At the ML-r²SCAN level, Ni2In2Hf4Sb2AsP in P4/mmm, tetragonal shows a predicted band gap of 0.0 eV. At the ML-r²SCAN level, GaZnIn14 in Cmmm, orthorhombic shows a predicted band gap of 0.0 eV. At the ML-r²SCAN level, MgY2Sr5 in Pbam, orthorhombic shows a predicted band gap of 0.0 eV. According to ML-r²SCAN, NbCrCo in Amm2 has a predicted band gap of 0.0 eV. According to ML-DFT-LDA, Zr5B6 in Cmmm, orthorhombic has a predicted band gap of 0.0 eV. According to ML-r²SCAN, Ga2RuAl2 in C2/m, monoclinic has a predicted band gap of 0.0 eV. At the ML-r2SCAN+rVV10 level, europium fluorobromide in P4/nmm, tetragonal shows a predicted band gap of 1.1 eV. At the ML-r²SCAN level, VMg2BiO6 in Cmcm, orthorhombic shows a predicted band gap of 3.7 eV. According to ML-r²SCAN, NiCa3La in Pm-3m, cubic has a predicted band gap of 0.0 eV. At the ML-r²SCAN level, PdLi2H2 in I4/mmm, tetragonal shows a predicted band gap of 0.0 eV. At the ML-r²SCAN level, Al2MgBaSi2N6 in P21/c, monoclinic shows a predicted band gap of 3.7 eV. At the ML-r²SCAN level, Cu3Co2Ba in P6/mmm, hexagonal shows a predicted band gap of 0.0 eV. At the ML-r²SCAN level, Pd2Ni14VAl4Y in P3m1, trigonal shows a predicted band gap of 0.0 eV. At the ML-r²SCAN level, C14 Laves phase Mg2Ba shows a predicted band gap of 0.0 eV. According to ML-r²SCAN, LiAu2As2 in P-3m1 has a predicted band gap of 0.0 eV. According to ML-r²SCAN, Na3B12H12At in R-3m, rhombohedral has a predicted band gap of 4.8 eV.